1. Cu₄Ti₁₅Mg₄O₃₆ (C2/c, #15): ML-r2SCAN compression modulus 159 GPa